crystal & space group & case & method & remark & (0/-1) thermodynamic transition level below the conduction band edge [eV] \\
\hline
monoclinic LaAlHfO5 & C2/c & vacancy on the O sublattice & ML-r2SCAN with HSE06 band edges & further charges may be stable & 0.5 \\
olivine-type Ca2SiSe4 & - & substitutional F on the Se site & ML-HSE06 & further charges may be stable & 1.0 \\
Mg3CdS4 & R3m & S vacancy & ML-r2SCAN+rVV10 with HSE06 band edges & further charges may be stable & 0.0 \\
cubic HfNiSn & F-43m & substitutional In on the Sn site & ML-r2SCAN with HSE06 band edges & further charges may be stable & 0.4 \\
cubic Ru2TiSn & Fm-3m & substitutional Mn on the Sn site & ML-HSE06 & further charges may be stable & 0.6 \\
trigonal Sr2Nb2V7BiO26 & P312 & substitutional Si on the vanadium site & ML-HSE06 & further charges may be stable & 2.8 \\
monoclinic Rb3GaSe3 & C2/m & vacancy on the Ga sublattice & ML-HSE06 & further charges may be stable & 1.7 \\
tetragonal GeSe2 & I-42d & substitutional Al on the Ge site & ML-r2SCAN+rVV10 with HSE06 band edges & further charges may be stable & 2.1 \\
marcasite-type OsTe2 & - & substitutional Si on the Te site & ML-r2SCAN with HSE06 band edges & further charges may be stable & 0.7 \\
monoclinic LuNbO4 & P2/c & interstitial Lu & ML-HSE06 & further charges may be stable & 0.4 \\
cubic ScPdSb & F-43m & substitutional Ga on the Sb site & ML-HSE06 & further charges may be stable & 0.4 \\
hexagonal Ba3Sr3Sb2N2 & P6_3/mmc & substitutional Re on the Sb site & ML-r2SCAN+rVV10 with HSE06 band edges & further charges may be stable & 0.4 \\
rhombohedral BiI3 & R-3 & substitutional Cr on the Bi site & ML-r2SCAN+rVV10 with HSE06 band edges & further charges may be stable & 1.3 \\
monoclinic Sr4O(SeO3)Se2 & Pm & H at an interstitial site & ML-r2SCAN with HSE06 band edges & further charges may be stable & 0.9 \\
hexagonal GaN & P6_3mc & substitutional Ru on the Ga site & ML-DD-RSH-CAM & further charges may be stable & 0.4 \\
GaTe & P63/mmc & F on Te's site & ML-DD-RSH-CAM & further charges may be stable & 0.7 \\